amorphous iron-silicon-phosphorus (88 at.% Fe, 8 at.% Si and 4 at.% P) by ML-r2SCAN (remark: a learned potential made the glass; the modulus is about 15% above a fully relaxed glass's) -> modulus of elasticity in tension 149 GPa
LaSe2Br2 in P-1 by ML-r²SCAN+rVV10 -> electron effective mass m* 2.36 m_e
Rh<sub>3</sub>PtY<sub>4</sub> in P4/mmm by ML-r2SCAN -> electrical resistivity at 300 K 10.2 μΩ·cm
(100)-oriented pyrite-type iron difluoride surface, from the bulk band edges by ML-HSE06 -> E<sub>vac</sub> − E<sub>VBM</sub> 5.78 eV